Within ML-r2SCAN, Ga1 Pd14 Si1 (P4/mmm) is found to have a localized surface plasmon resonance quality factor −ε1/ε2 at 633 nm of 0.6.
Al1 Ba1 Pd2 Sc1 (I-4m2) was studied in ML-r2SCAN, where its localized surface plasmon resonance quality factor −ε1/ε2 at 633 nm equals 0.3.
Al1 Bi2 Hf6 (P-62m) was studied in ML-r2SCAN, where its localized surface plasmon resonance quality factor −ε1/ε2 at 633 nm equals 0.1.
Within ML-r2SCAN, Sr6AgAu5 (Immm) is found to have a localized surface plasmon resonance quality factor −ε1/ε2 at 633 nm of 0.5.
Ga1 Ge3 La2 Rh4 (P-4m2) was studied in ML-r2SCAN, where its localized surface plasmon resonance quality factor −ε1/ε2 at 633 nm equals 0.1.
Ag2 Mg2 Zn3 (C2/m) was studied in ML-r2SCAN, where its localized surface plasmon resonance quality factor −ε1/ε2 at 633 nm equals 0.8.
Within ML-r2SCAN, Ni1 Sb2 Sc1 Sr1 (Cmm2) is found to have a localized surface plasmon resonance quality factor −ε1/ε2 at 633 nm of 0.0.
Within ML-r2SCAN, TiPu5 (P21/m) is found to have a localized surface plasmon resonance quality factor −ε1/ε2 at 633 nm of 0.1.
Ca3 Ga2 Ir3 Ni3 Pt1 (R3m) was studied in ML-r2SCAN, where its localized surface plasmon resonance quality factor −ε1/ε2 at 633 nm equals 0.3.
Within ML-r2SCAN, TaNi5B4 (P4/m) is found to have a localized surface plasmon resonance quality factor −ε1/ε2 at 633 nm of 0.1.
Sr1 Y2 Zn3 (P4/mmm) was studied in ML-r2SCAN, where its localized surface plasmon resonance quality factor −ε1/ε2 at 633 nm equals 0.1.
Cu1 Sc3 Zn2 (Cmmm) was studied in ML-r2SCAN, where its localized surface plasmon resonance quality factor −ε1/ε2 at 633 nm equals 0.0.
Within ML-r2SCAN, As3 Mg1 Pt4 Sr2 (P-4m2) is found to have a localized surface plasmon resonance quality factor −ε1/ε2 at 633 nm of 0.1.
Within ML-r2SCAN+rVV10, Ca2 Sb4 Sn1 (P-4m2) is found to have a localized surface plasmon resonance quality factor −ε1/ε2 at 633 nm of 0.0.
Within ML-r2SCAN, VIr2Al8 (C2/m) is found to have a localized surface plasmon resonance quality factor −ε1/ε2 at 633 nm of 0.0.
Within ML-r2SCAN, Al2Si6GePt5 (C2/m) is found to have a localized surface plasmon resonance quality factor −ε1/ε2 at 633 nm of 0.1.